crystal	symmetry	functional	estimated band gap with spin-orbit coupling [eV]
(H3S)(HF)F	P21/c	ML-hybrid DFT (HSE06)	7.3